Estimates from a network trained on simulations for possibly hypothetical materials:

Task: estimate the ML-r2SCAN+rVV10 result for amorphous Al₀.₄₁Si₀.₃₈La₀.₂₁O₁.₆₉ (remark: a learned potential made the glass).
Answer: formation energy relative to the pure elements -3.26 eV atom⁻¹

Q: What does ML-r²SCAN give for O₆SbSn₂ [P4₂/mnm, no. 136]?
A: The formation enthalpy is -1.62 eV atom⁻¹.

Q: What does ML-r2SCAN on a learned potential's paths give for interstitial nickel diffusion in GaLuNi [Pnma, no. 62] (path: the easiest)?
A: The diffusion barrier is 0.63 eV.

Task: estimate the ML-r²SCAN result for a film of Si₃Au on a-HfO₂ (remark: a learned potential made the glass).
Answer: unrelaxed work of adhesion 2.08 J m⁻²

Q: What does ML-r²SCAN give for CdMg₂O₈V₂ [Cmce, no. 64]?
A: The r2SCAN-calculated ε_inf is 3.87.

Task: estimate the ML-r²SCAN result for CaSiP2 [I-42d] (temperature: 300).
Answer: mean κ_lat at 300 K with no phonon–isotope scattering (r2SCAN phonon BTE) 2.15 W m-1 K-1

Task: estimate the ML-r2SCAN+rVV10 result for the Li(110)/AlF₃(10−10) interface (remark: this method failed a lab check).
Answer: interface separation energy 0.91 J m⁻²

Task: estimate the ML-r2SCAN+rVV10 with HSE06 band edges result for the K(110) (Im-3m)/SrMg₂Bi₂(0001) (P-3m1) contact (remark: this method failed a lab check).
Answer: Schottky barrier Φn 0.13 eV

Q: What does ML-r2SCAN+rVV10 with HSE06 band edges give for Ba₂BiSbO₆(01-12) (R-3) on RhF₃(0001) (R-3c)?
A: The VBO (Ba₂BiSbO₆ − RhF₃) is 1.43 eV.

Q: What does ML-r²SCAN give for AsCa₂LuO₁₂W₂ [P2₁/m, no. 11]?
A: The mh* is 7.0 mₑ.

Q: What does an ML model of a learned potential give for amorphous Ga₃₁Ge₉Se₄₁Si₁₉?
A: The volumetric mass density is 4.32 g/cm³.

Q: What does ML-r2SCAN, quasi-harmonic to first order give for C₂MgW [P6₃/mmc, no. 194]?
A: The mean linear thermal expansion coefficient at 300 K from r2SCAN is 7.1 10⁻⁶/K.